Surrogate-model predictions

Within surrogate r2SCAN+rVV10, C2/c Ba2ZnO3(001) on Pm-3m RbAu(100) is found to have an interfacial work of separation of 0.71 J/m^2.

Pm-3m YMg(111) on Fm-3m NdTe(100) was studied in surrogate r2SCAN+rVV10, where its interfacial work of separation equals 1.29 J/m^2.

Within surrogate r2SCAN+rVV10, NiCl₂(0001) covered by MgI₂(0001) is found to have an interfacial work of separation of 0.21 J/m^2.

Cu₂ZnSnS₄(001) covered by YZn(100) was studied in surrogate r2SCAN+rVV10 (remark: this method failed a lab check: work of separation), where its interfacial work of separation equals 3.48 J/m^2.

Within surrogate r2SCAN+rVV10, TaP(103) covered by Ta₅Si₃(211) is found to have an interfacial work of separation of 3.43 J/m^2.

MgO₂H₂(0001) covered by LaRh₂(100) was studied in surrogate r2SCAN+rVV10 (remark: this method failed a lab check: work of separation), where its interfacial work of separation equals 1.13 J/m^2.

Within surrogate r2SCAN+rVV10, BP(100) covered by GaO₂H(100) is found to have an interfacial work of separation of 1.54 J/m^2.

CuRhO₂(101̄4) covered by GaSe(0001) [P6₃/mmc] was studied in surrogate r2SCAN+rVV10, where its interfacial work of separation equals 0.3 J/m^2.

I4/mcm W2B(101) on I-4 Cu2ZnSnS4(100) was studied in surrogate r2SCAN+rVV10 (remark: this method failed a lab check: work of separation), where its interfacial work of separation equals 2.52 J/m^2.

Ge₂ON₂(110) covered by NdHg(100) was studied in surrogate r2SCAN+rVV10 (remark: this method failed a lab check: work of separation), where its interfacial work of separation equals 3.32 J/m^2.

Within surrogate r2SCAN+rVV10, Ir₃Si(101) covered by NbP(103) is found to have an interfacial work of separation of 3.71 J/m^2.

Ca₂SnO₄(010) covered by Mg₂SiO₄(100) was studied in surrogate r2SCAN+rVV10, where its interfacial work of separation equals 1.93 J/m^2.

Within surrogate r2SCAN+rVV10, TbAsO₄(110) covered by TaAs(001) (remark: this method failed a lab check: work of separation) is found to have an interfacial work of separation of 1.95 J/m^2.

Within surrogate r2SCAN+rVV10, LaAsTe(001) covered by TaIr₃(100) (remark: this method failed a lab check: work of separation) is found to have an interfacial work of separation of 2.28 J/m^2.

Within surrogate r2SCAN+rVV10, Cs₂HgO₂(101) covered by PtGe₂(110) (remark: this method failed a lab check: work of separation) is found to have an interfacial work of separation of 0.34 J/m^2.

Au(111) covered by Ta₂C(101̄0) was studied in surrogate r2SCAN+rVV10, where its interfacial work of separation equals 4.4 J/m^2.

Within surrogate r2SCAN+rVV10, PbF₂(110) covered by Cs₂PbCl₆(110) is found to have an interfacial work of separation of 0.18 J/m^2.

Within surrogate r2SCAN+rVV10, MgMoN₂(101̄2) covered by Ac(100) (remark: this method failed a lab check: work of separation) is found to have an interfacial work of separation of 2.34 J/m^2.

Within surrogate r2SCAN+rVV10, Fddd TiSi2(111) on P6/mmm YCo5(10-10) is found to have an interfacial work of separation of 3.94 J/m^2.

Within surrogate r2SCAN+rVV10, K₂PtCl₄(201) covered by Mo₃Te₄(011̄2) (remark: this method failed a lab check: work of separation) is found to have an interfacial work of separation of 0.41 J/m^2.

BiPO₄(101̄0) covered by RuSb₂(101) was studied in surrogate r2SCAN+rVV10, where its interfacial work of separation equals 0.79 J/m^2.

Within surrogate r2SCAN+rVV10, Sc₂S₃(001) covered by cubic CuI(110) is found to have an interfacial work of separation of 0.45 J/m^2.

Pm-3m YMg(110) on P4mm PbTiO3(100) was studied in surrogate r2SCAN+rVV10 (remark: this method failed a lab check: work of separation), where its interfacial work of separation equals 2.46 J/m^2.

Within surrogate r2SCAN+rVV10, Fm-3m Cu(111) on P63mc ZnO(11-20) (remark: this method failed a lab check: work of separation) is found to have an interfacial work of separation of 1.43 J/m^2.